Estimates for ideal, clean interfaces

compound & functional & remark & result \\
\hline
Ca (111) deposited on TaN (10−10) (tungsten carbide type) & surrogate r²SCAN+rVV10 & this method has passed no lab check, and failed one on pairs that react & reversible work per unit area to separate the interface into two free surfaces 2.3 J m-2 \\
cubic HfB12 (111)/cubic YPt2 (111) stack & surrogate r²SCAN+rVV10 & - & work per unit area to separate the interface into two free surfaces 5.1 J m-2 \\
orthorhombic V2C (010)/tetragonal Li2CN2 (101) stack & surrogate r²SCAN+rVV10 & this method failed a lab check: work of separation & work per unit area to separate the interface into two free surfaces 1.5 J m-2 \\
orthorhombic Cu3Al (001)/tetragonal PrOCl (001) stack & surrogate r²SCAN+rVV10 & this method failed a lab check: work of separation & work per unit area to separate the interface into two free surfaces 0.5 J m-2 \\